Estimated by a model fitted to DFT

1. monoclinic MoO₂(101̄)/orthorhombic RuAs₂(010) junction: estimated r²SCAN+rVV10 (remark: this method failed a lab check: work of separation) ideal work of separation 0.9 J/m2
2. orthorhombic Pd₃S(001)/cubic Sc₃InN(110) junction: estimated r²SCAN+rVV10 ideal work of separation 3.9 J/m2
3. bcc Nb(110)/hexagonal TaSi₂(101̄1) junction: estimated r²SCAN+rVV10 ideal work of separation 4.2 J/m2
4. SiO₂(001) [I4̄2d]/fluorite ThO₂(111) junction: estimated r²SCAN+rVV10 ideal work of separation 2.3 J/m2
5. palmierite-type Ba₃P₂O₈(0001)/perovskite GdScO₃(110) junction: estimated r²SCAN+rVV10 ideal work of separation 1.3 J/m2
6. cubic TiC(100)/tetragonal InGaAs₂(001) [zincblende (100)] junction: estimated r²SCAN+rVV10 (remark: this method failed a lab check: work of separation) ideal work of separation 1 J/m2
7. tetragonal Bi₂OS₂(001)/rhombohedral NaYS₂(101̄4) junction: estimated r²SCAN+rVV10 ideal work of separation 0.8 J/m2
8. hexagonal Co(101̄0)/tetragonal CoPt(001) junction: estimated r²SCAN+rVV10 ideal work of separation 4.4 J/m2
9. hexagonal Re(101̄0)/orthorhombic W₂C(010) junction: estimated r²SCAN+rVV10 ideal work of separation 5.4 J/m2
10. R-3m RbHoS2(10-14) on Pnma Ca2SiO4(010): estimated r²SCAN+rVV10 ideal work of separation 0.9 J/m2
11. trigonal Ta₂C(011̄1)/hexagonal GaN(0001)B junction: estimated r²SCAN+rVV10 (remark: this method failed a lab check: work of separation) ideal work of separation 2.9 J/m2
12. P-6m2 WN(10-10) on F-43m InSb(100): estimated r²SCAN+rVV10 (remark: this method failed a lab check: work of separation) ideal work of separation 0.6 J/m2
13. cubic MgSe(100)/kesterite Cu₂ZnGeTe₄(100) junction: estimated r²SCAN+rVV10 ideal work of separation 0.2 J/m2
14. Cu3Au(111) on PdCoO2(01−11) (delafossite structure): estimated r²SCAN+rVV10 (remark: this method has passed no lab check, and failed one on pairs that react) ideal work of separation 2 J/m2
15. tetragonal TiAl(001)/monoclinic As₂S₃(010) junction: estimated r²SCAN+rVV10 (remark: this method failed a lab check: work of separation) ideal work of separation 4 J/m2
16. cubic LaMg(110)/cubic Y₂Ti₂O₇(110) junction: estimated r²SCAN+rVV10 (remark: this method failed a lab check: work of separation) ideal work of separation 1.5 J/m2
17. 413 MAX phase AlTi₄N₃(0001)/Heusler Co₂FeGa(100) junction: estimated r²SCAN+rVV10 ideal work of separation 4.8 J/m2
18. Pm-3m LaSn3(100) on P2/c ScTaO4(11-1): estimated r²SCAN+rVV10 (remark: this method failed a lab check: work of separation) ideal work of separation 1 J/m2
19. Pm-3m Ba3SnO(110) on Pna21 CdP2(100): estimated r²SCAN+rVV10 (remark: this method failed a lab check: work of separation) ideal work of separation 1 J/m2
20. hexagonal Pd₂Si(101̄0)/cubic BeS(110) junction: estimated r²SCAN+rVV10 (remark: this method failed a lab check: work of separation) ideal work of separation 0.8 J/m2
21. cubic Co₂MnGa(110)/trigonal ZrTe₂(0001) junction: estimated r²SCAN+rVV10 ideal work of separation 1.1 J/m2
22. tetragonal MnIr(110)/orthorhombic CaAg(001) junction: estimated r²SCAN+rVV10 ideal work of separation 2.6 J/m2
23. Fm-3m K2O(111) on Fm-3m Na2O(110): estimated r²SCAN+rVV10 ideal work of separation 0.5 J/m2
24. hexagonal NbB₂(101̄1)/tetragonal Bi₂O₂Te(103) junction: estimated r²SCAN+rVV10 (remark: this method failed a lab check: work of separation) ideal work of separation 1.7 J/m2
25. β-Mo₂N(101)/tetragonal Fe₂B(211) junction: estimated r²SCAN+rVV10 ideal work of separation 5.1 J/m2
26. P-6m2 MoP(10-11) on Cmcm VB(010): estimated r²SCAN+rVV10 ideal work of separation 5 J/m2
27. tetragonal FePt(001)/tetragonal TaP(001) junction: estimated r²SCAN+rVV10 ideal work of separation 4.7 J/m2
28. Pnma IrGe(001) on Fm-3m LiCl(100): estimated r²SCAN+rVV10 (remark: this method failed a lab check: work of separation) ideal work of separation 0.4 J/m2
29. hexagonal Tm(101̄0)/cubic SrHg(100) junction: estimated r²SCAN+rVV10 ideal work of separation 2 J/m2
30. A15 Nb₃Te(111)/orthorhombic RuP₂(010) junction: estimated r²SCAN+rVV10 (remark: this method failed a lab check: work of separation) ideal work of separation 3.2 J/m2
31. B2 TbMg(110)/hexagonal YB₂(101̄0) junction: estimated r²SCAN+rVV10 ideal work of separation 3.1 J/m2
32. hexagonal Ta₂AlC(0001)/rhombohedral MoS₂(0001) junction: estimated r²SCAN+rVV10 (remark: this method failed a lab check: work of separation) ideal work of separation 2.3 J/m2